crystal; space group; method; remark; highest zone-center phonon frequency [cm⁻¹]
scheelite-type lithium yttrium molybdate; I-4; ML-r2SCAN meta-GGA; without LO-TO splitting; 900
In2AlO4; P-1; ML-r2SCAN meta-GGA; without LO-TO splitting; 753
ordered Ca2Mg0.5Zn0.5C3O9; C2/c; ML-r2SCAN meta-GGA; without LO-TO splitting; 1542
CaPd4Pb3F24; Fdd2; ML-r2SCAN meta-GGA; without LO-TO splitting; 625